amorphous Sb76Ga15Zn9 oxide
functional: ML-r²SCAN+rVV10
remark: a learned potential made the glass
formation energy relative to the pure elements: -1.5 eV atom⁻¹

amorphous La71Ti18Y11 oxide
functional: ML-r²SCAN+rVV10
remark: a learned potential made the glass
formation energy relative to the pure elements: -3.7 eV atom⁻¹

amorphous Ge57Si8S18Al17
functional: ML-r²SCAN+rVV10
remark: a learned potential made the glass
formation energy relative to the pure elements: -0.2 eV atom⁻¹

amorphous In₂O₃-HfO₂-MgO (32.7 mol% MgO and 30.7 mol% In₂O₃, balance HfO₂)
functional: ML-r²SCAN+rVV10
remark: a learned potential made the glass
formation energy relative to the pure elements: -2.6 eV atom⁻¹

amorphous In₀.₆Zn₀.₂₃Ga₀.₁₇O₁.₃₈₅
functional: ML-r²SCAN+rVV10
remark: a learned potential made the glass
formation energy relative to the pure elements: -1.8 eV atom⁻¹

amorphous Zr₀.₉₁La₀.₀₉OxNy (N/(N+O) = 0.43)
functional: ML-r²SCAN+rVV10
remark: a learned potential made the glass
formation energy relative to the pure elements: -2.8 eV atom⁻¹

amorphous Co₇₁La₂₀Sn₉
functional: ML-r²SCAN
remark: a learned potential made the glass
formation energy relative to the pure elements: 0.0 eV atom⁻¹

amorphous Zr₀.₉₂Ta₀.₀₈O₂.₀₄
functional: ML-r²SCAN+rVV10
remark: a learned potential made the glass
formation energy relative to the pure elements: -3.6 eV atom⁻¹

amorphous Al₀.₅₉Hf₀.₄₁OxNy (N/(N+O) = 0.55)
functional: ML-r²SCAN+rVV10
remark: a learned potential made the glass
formation energy relative to the pure elements: -2.3 eV atom⁻¹

amorphous In₀.₅₇Zn₀.₂₇Sn₀.₁₆O₁.₄₄₅
functional: ML-r²SCAN+rVV10
remark: a learned potential made the glass
formation energy relative to the pure elements: -1.7 eV atom⁻¹

amorphous WO₃-TeO₂-SiO₂ (16 mol% TeO₂ and 15 mol% SiO₂, balance WO₃)
functional: ML-r²SCAN+rVV10
remark: a learned potential made the glass
formation energy relative to the pure elements: -2.2 eV atom⁻¹

amorphous Ti29Si25Nb24Ta22 oxide
functional: ML-r²SCAN+rVV10
remark: a learned potential made the glass
formation energy relative to the pure elements: -3.0 eV atom⁻¹

amorphous SiO₂-P₂O₅-TiO₂-B₂O₃ (29.7 mol% TiO₂, 18.7 mol% P₂O₅ and 10.3 mol% B₂O₃, balance SiO₂)
functional: ML-r²SCAN+rVV10
remark: a learned potential made the glass
formation energy relative to the pure elements: -2.8 eV atom⁻¹

amorphous Si₀.₈₄Sr₀.₁₆OxNy (N/(N+O) = 0.81)
functional: ML-r²SCAN+rVV10
remark: a learned potential made the glass
formation energy relative to the pure elements: -1.5 eV atom⁻¹

amorphous Hf₀.₇₃P₀.₁₇Sr₀.₁OxNy (N/(N+O) = 0.2)
functional: ML-r²SCAN+rVV10
remark: a learned potential made the glass
formation energy relative to the pure elements: -3.1 eV atom⁻¹

amorphous Br₁₅N₁₃Sc₄₄Si₂₈ (mass density 2.088 g cm⁻³)
functional: ML-r²SCAN+rVV10
remark: a learned potential made the glass
formation energy relative to the pure elements: -1.1 eV atom⁻¹

amorphous B₂₅Si₅₂W₂₃
functional: ML-r²SCAN
remark: a learned potential made the glass
formation energy relative to the pure elements: 0.2 eV atom⁻¹

amorphous As₂₃Ge₄₁S₃₆
functional: ML-r²SCAN+rVV10
remark: a learned potential made the glass
formation energy relative to the pure elements: -0.1 eV atom⁻¹

amorphous As₆₀Sn₅Te₃₅
functional: ML-r²SCAN+rVV10
remark: a learned potential made the glass
formation energy relative to the pure elements: 0.1 eV atom⁻¹

amorphous B₂O₃/P₂O₅-doped SiO₂ (11.3 mol% B₂O₃ and 7.7 mol% P₂O₅)
functional: ML-r²SCAN+rVV10
remark: a learned potential made the glass
formation energy relative to the pure elements: -2.8 eV atom⁻¹

amorphous Sn61Zn28Ge11 oxide
functional: ML-r²SCAN+rVV10
remark: a learned potential made the glass
formation energy relative to the pure elements: -1.7 eV atom⁻¹

amorphous TiO₂-ZrO₂-Al₂O₃-Sc₂O₃ (38.1 mol% ZrO₂, 10.7 mol% Al₂O₃ and 8.3 mol% Sc₂O₃, balance TiO₂)
functional: ML-r²SCAN+rVV10
remark: a learned potential made the glass
formation energy relative to the pure elements: -3.5 eV atom⁻¹

amorphous Co46Nb27Si21B6
functional: ML-r²SCAN
remark: a learned potential made the glass
formation energy relative to the pure elements: -0.2 eV atom⁻¹

amorphous Al64Pb28Nb8 oxide
functional: ML-r²SCAN+rVV10
remark: a learned potential made the glass
formation energy relative to the pure elements: -2.7 eV atom⁻¹